rhombohedral Li7S3NO15 (R-3c) by ML-r2SCAN -> static dielectric constant 6.48
orthorhombic Mn3TeS8 (Cmc2_1) by ML-r2SCAN+U -> bulk modulus 28.7 GPa
monoclinic OsSiTe (P2_1/c) by ML-r2SCAN -> electronic permittivity by r2SCAN 17.4
tetragonal diindium tritelluride(110) (I-42d) by ML-r2SCAN+rVV10 -> surface energy 0.43 J/m²
a-Zn-Al-Mg-Ga-O (cation ratio Zn:Al:Mg:Ga = 59:17:17:7) by ML-r2SCAN (remark: a learned potential made the glass) -> static dielectric constant 10.9
tetragonal Mg3Rh4Si(112) (I4/mmm) by ML-r2SCAN -> surface energy 1.98 J/m²
PdAu2F8 (P21/c) by ML-r2SCAN -> electron effective mass 3.7 electron masses
rhombohedral K3La3CeS8 (R-3m) by ML-r2SCAN+rVV10 -> formation energy -2.15 eV per atom